Estimated by a model fitted to DFT

{"formula": "CuAu-type InGaAs2", "case": "Re_Ga–W_Ga complex, an ordered alloy", "xc": "surrogate DFT-HSE06", "binding energy of the complex (neutral defects, positive means attraction) [eV]": 0.18}
{"formula": "MgO", "sg": "Fm-3m", "case": "Cl on O's site next to interstitial C", "xc": "ML-predicted DFT-HSE06", "binding energy of the complex (neutral defects, positive means attraction) [eV]": 2.51}
{"formula": "wurtzite beryllium oxide", "sg": "P63mc", "case": "B_Be–Cd_Be complex", "xc": "ML-DFT-HSE06", "binding energy of the complex (Fermi energy at mid-gap, positive means attraction) [eV]": 0.3}
{"formula": "alpha-quartz silica", "case": "Al_Si–Y_Si complex", "xc": "surrogate DFT-HSE06", "binding energy of the complex (Al_Si^+ + Y_Si^+ → (Al_Si–Y_Si)^2+, positive means attraction) [eV]": 1.41}
{"formula": "zinc oxide", "case": "Be_Zn–C_Zn complex", "xc": "ML-DFT-HSE06", "binding energy of the complex (Fermi energy at the conduction band edge, positive means attraction) [eV]": 0.44}
{"formula": "4H-silicon carbide", "case": "C_Si–Fe_i complex", "xc": "estimated DFT-HSE06", "binding energy of the complex (C_Si^0 + Fe_i^+ → (C_Si–Fe_i)^+, positive means attraction) [eV]": 1.18}
{"formula": "alpha-tin monoxide", "sg": "P4/nmm", "case": "C_Sn–Zr_Sn complex", "xc": "ML-DFT-HSE06", "remark": "shallow levels aren't counted", "transition level ε(0/2+) measured from the VBM [eV]": 0.21}
{"formula": "α-aluminum oxide", "sg": "R-3c", "case": "Hf_Al–Y_Al complex", "xc": "ML-DFT-HSE06", "binding energy of the complex (Hf_Al^- + Y_Al^0 → (Hf_Al–Y_Al)^-, positive means attraction) [eV]": 0.87}
{"formula": "GaN", "sg": "P63mc", "case": "Mn migration by the vacancy mechanism, wurtzite, on Ga's site, paired with a vacancy of Ga, charge +1", "xc": "ML-estimated DFT-HSE06", "migration barrier [eV]": 2.7}
{"formula": "SiGe", "sg": "F-43m", "case": "I interstitial migration, ordered zinc-blende, triply positive", "xc": "estimated DFT-r2SCAN", "migration barrier [eV]": 2.01}
{"formula": "baddeleyite-type hafnia", "case": "Sc_Hf–Ta_Hf complex", "xc": "surrogate DFT-HSE06", "remark": "shallow levels aren't counted", "transition level ε(2-/-) measured from the VBM [eV]": 5.39}
{"formula": "gallium arsenide", "case": "vanadium interstitial migration, singly positive", "xc": "surrogate DFT-r2SCAN", "migration barrier [eV]": 0.95}
{"formula": "aluminum arsenide", "case": "Ga_Al–Fe_i complex", "xc": "surrogate DFT-HSE06", "remark": "shallow levels aren't counted", "transition level ε(0/+) measured from the VBM [eV]": 1.05}
{"formula": "gallium(III) oxide", "sg": "C2/m", "case": "C interstitial migration, β-phase, doubly positive", "xc": "ML-DFT-r2SCAN", "migration barrier [eV]": 1.17}
{"formula": "germanium", "case": "Cu interstitial defect neighboring a vanadium interstitial defect", "xc": "ML-predicted DFT-HSE06", "remark": "shallow levels aren't counted", "transition level ε(+/2+) measured from the VBM [eV]": 0.33}
{"formula": "monoclinic zirconium dioxide", "case": "Fe_Zr–Sr_Zr complex", "xc": "ML-DFT-HSE06", "remark": "shallow levels aren't counted", "transition level ε(4-/3-) measured from the VBM [eV]": 3.85}
{"formula": "rutile GeO2", "sg": "P42/mnm", "case": "Fe on Ge's site next to In on Ge's site", "xc": "estimated DFT-HSE06", "binding energy of the complex (Fermi energy at the valence band edge, positive means attraction) [eV]": 0.68}
{"formula": "beta-silicon nitride", "sg": "P63/m", "case": "C_N–Zn_Si complex", "xc": "surrogate DFT-HSE06", "binding energy of the complex (neutral defects, positive means attraction) [eV]": 2.07}
{"formula": "molybdenite (molybdenum disulphide)", "sg": "P63/mmc", "case": "In_Mo–Co_i complex", "xc": "ML-estimated DFT-HSE06", "remark": "shallow levels aren't counted", "transition level ε(-/0) measured from the VBM [eV]": 0.09}
{"formula": "calcium fluoride", "sg": "Fm-3m", "case": "Na_Ca–W_Ca complex", "xc": "surrogate DFT-HSE06", "binding energy of the complex (Na_Ca^- + W_Ca^0 → (Na_Ca–W_Ca)^-, positive means attraction) [eV]": 0.11}
{"formula": "tungsten disulfide", "sg": "P63/mmc", "case": "Pd interstitial migration, bulk 2H, net charge 0", "xc": "ML-estimated DFT-r2SCAN", "migration barrier [eV]": 0.96}
{"formula": "silicon", "case": "substitutional C dopant neighboring a substitutional vanadium dopant", "xc": "ML-DFT-HSE06", "binding energy of the complex (C_Si^0 + vanadium_Si^0 → (C_Si–vanadium_Si)^0, positive means attraction) [eV]": 0.47}
{"formula": "aluminum nitride", "case": "Fe_Al–Mn_Al complex", "xc": "ML-predicted DFT-HSE06", "binding energy of the complex (Fermi energy at the valence band edge, positive means attraction) [eV]": -0.42}
{"formula": "indium(III) oxide", "sg": "Ia-3", "case": "vacancy-assisted diffusion of substitutional C on O sites, bixbyite, net charge 0", "xc": "surrogate DFT-r2SCAN", "migration barrier [eV]": 2.11}
{"formula": "h-BN", "sg": "P63/mmc", "case": "B on N's site next to I on N's site", "xc": "ML-predicted DFT-HSE06", "binding energy of the complex (neutral defects, positive means attraction) [eV]": 3.21}
{"formula": "indium phosphide", "case": "S_P–Li_i complex", "xc": "estimated DFT-HSE06", "binding energy of the complex (neutral defects, positive means attraction) [eV]": -0.44}
{"formula": "zircon-type hafnium silicate", "case": "Al_Si–V_Si complex", "xc": "ML-estimated DFT-HSE06", "binding energy of the complex (Fermi energy at the valence band edge, positive means attraction) [eV]": 0.54}
{"formula": "cadmium telluride", "case": "W interstitial migration, net charge +6", "xc": "ML-predicted DFT-r2SCAN", "migration barrier [eV]": 1.72}
{"formula": "hexagonal lanthana", "sg": "P-3m1", "case": "C_La–Cl_O complex", "xc": "ML-DFT-HSE06", "binding energy of the complex (C_La^+ + Cl_O^+ → (C_La–Cl_O)^2+, positive means attraction) [eV]": 1.29}
{"formula": "gallium phosphide", "case": "Li_i–Na_i complex", "xc": "ML-estimated DFT-HSE06", "remark": "shallow levels aren't counted", "transition level ε(0/2+) measured from the VBM [eV]": 2.13}
{"formula": "2H-tungsten diselenide", "case": "F_Se–Zr_W complex", "xc": "ML-predicted DFT-HSE06", "binding energy of the complex (neutral defects, positive means attraction) [eV]": 2.11}
{"formula": "ceria (cerium dioxide)", "sg": "Fm-3m", "case": "Si_O–Zn_Ce complex", "xc": "surrogate DFT-HSE06", "remark": "shallow levels aren't counted", "transition level ε(2+/4+) measured from the VBM [eV]": 1.87}